# Machine-learning estimates for materials that may not exist

zinc indate (ZnIn2O4) (space group Imma), Zn hopping between interstitial positions, ion charge: 2, path: the easiest by ML-HSE06 on a learned potential's paths → migration barrier 0.32 eV
TiV3Ga2C2 (space group P3m1), C vacancy (Va_C) diffusion, path: the easiest by ML-r2SCAN on a learned potential's paths → migration barrier 3.47 eV
NiB4O7 (space group Cmcm), O hopping between interstitial positions, path: the easiest by ML-r2SCAN+U on a learned potential's paths → migration barrier 0.72 eV
HgNiSe2 (space group P63/m), Ni vacancy (Vac_Ni) diffusion, path: the easiest by ML-r2SCAN+rVV10 on a learned potential's paths → migration barrier 1.05 eV
C10H8N2 (space group P21/c), H vacancy (Vac_H) diffusion, ion charge: 3, path: the easiest by ML-HSE06 on a learned potential's paths → migration barrier 0.74 eV
ZrMoO5 (space group P212121), Zr vacancy (Vac_Zr) diffusion, ion charge: 2, path: the easiest by ML-HSE06 on a learned potential's paths → migration barrier 2.16 eV
As4Sb2O9 (space group P-3c1), As vacancy (Vac_As) diffusion, ion charge: 2, path: the easiest by ML-r2SCAN on a learned potential's paths → migration barrier 0.93 eV
VCoSb (space group Pm), vanadium hopping between interstitial positions, path: the easiest by ML-r2SCAN on a learned potential's paths → migration barrier 0.88 eV
trivanadium silicide (V3Si) (space group Pm-3n), vanadium hopping between interstitial positions, path: the easiest by ML-r2SCAN on a learned potential's paths → migration barrier 0.05 eV
ordered Hf0.875Zr0.125O2 (space group I-4m2), Hf hopping between interstitial positions, ion charge: 2, path: the easiest by ML-HSE06 on a learned potential's paths → migration barrier 1.36 eV
CrTiIrO6 (space group P42nm), O vacancy (Vac_O) diffusion, ion charge: -2, path: the easiest by ML-r2SCAN on a learned potential's paths → migration barrier 1.29 eV
Ni(AsF6)F (space group Imma), Ni vacancy (Vac_Ni) diffusion, ion charge: 2, path: the easiest by ML-r2SCAN on a learned potential's paths → migration barrier 1.54 eV